Formula; Symmetry; Theory; ω_p [eV]
MoAs2Se; P-1; ML-r2SCAN; 2.35
Au9Zn2Ga; C2/m; ML-r2SCAN; 6.92
Ir5NiAl2B2; P4/m; ML-r2SCAN; 3.10
Ti2Si3Pt2; Cmmm; ML-r2SCAN; 3.10
Ta2MoCo9; P4/mmm; ML-r2SCAN; 3.43
Hf6WSb2; P-62m; ML-r2SCAN; 2.27
CuPd2Zn; Fm-3m; ML-r2SCAN; 6.19
ScRuGa; P-62m; ML-r2SCAN; 2.95
Y2Ag4Zn3Al; P-4m2; ML-r2SCAN; 5.44
ZrBWC2; P4/mbm; ML-r2SCAN; 5.37
Mg5Zn6GaNi2Sn2; P4/mmm; ML-r2SCAN; 5.82
Ca3Co2Ru; P4/mmm; ML-r2SCAN; 2.80